Machine-learning estimates, not calculations

Within ML-predicted hybrid DFT (HSE06), a W(Hf)-Ti(Hf) pair in monoclinic HfO2 (remark: shallow levels aren't counted) is found to have a (1-/2-) defect level below the bottom of the conduction band of 0.61 eV.
N on O's site next to interstitial Na in α-Al2O3 [R-3c] was studied in ML-predicted hybrid DFT (HSE06) (remark: shallow levels aren't counted), where its (1+/0) defect level below the bottom of the conduction band equals 5.73 eV.
A Re(Si)-Mg(Si) pair in α-quartz SiO2 was studied in ML-estimated hybrid DFT (HSE06), where its association energy (positive means attraction) for Mg(Si)⁰ + Re(Si)²⁺ -> (Mg(Si)-Re(Si))²⁺ equals 2.1 eV.
A Mn(i)-S(C) pair in 4H-SiC was studied in estimated hybrid DFT (HSE06), where its association energy (positive means attraction) for Fermi energy at the valence band edge equals -2.38 eV.